Estimated by a model fitted to DFT

- thulium(0001) (P63/mmc)/AlTi4N3(0001) (P63/mmc): surrogate r2SCAN+rVV10 work of separation 3.5 J/m²
- Co2MnSi(110) (Fm-3m)/palladium diselenide (001) (Pbca): surrogate r2SCAN+rVV10 (remark: this method failed a lab check: work of separation) work of separation 1.7 J/m²
- vanadium(100) (Im-3m)/uranyl fluoride (0001) (R-3m): surrogate r2SCAN+rVV10 (remark: this method failed a lab check: work of separation) work of separation 1.9 J/m²
- Pt2Te3(0001) (R-3m)/hafnium oxide (100) (P42/nmc): surrogate r2SCAN+rVV10 (remark: this method failed a lab check: work of separation) work of separation 0.6 J/m²
- V2GaC(0001) (P63/mmc)/molybdenum disulfide (0001) (P63/mmc): surrogate r2SCAN+rVV10 (remark: this method failed a lab check: work of separation) work of separation 2.1 J/m²
- lanthanum(0001) (P63/mmc)/TbHg(110) (Pm-3m): surrogate r2SCAN+rVV10 work of separation 2.1 J/m²
- NbRu(101) (P4/mmm)/lithium bromide (110) (Fm-3m): surrogate r2SCAN+rVV10 (remark: this method failed a lab check: work of separation) work of separation 0.8 J/m²
- Ni5Ge3(100) (C2)/dihafnium sulfide (10-12) (P63/mmc): surrogate r2SCAN+rVV10 work of separation 4 J/m²
- LaGa2(10-11) (P6/mmm)/dimolybdenum boride (001) (I4/mcm): surrogate r2SCAN+rVV10 work of separation 3 J/m²
- indium phosphide (100) (F-43m)/barium zinc oxysulfide (010) (Cmcm): surrogate r2SCAN+rVV10 work of separation 0.5 J/m²
- vanadium dihydride (111) (Fm-3m)/Mo3Ga(100) (Pm-3n): surrogate r2SCAN+rVV10 work of separation 3.1 J/m²
- palladium(111) (Fm-3m)/tin niobate (100) (C2/c): surrogate r2SCAN+rVV10 (remark: this method failed a lab check: work of separation) work of separation 1.4 J/m²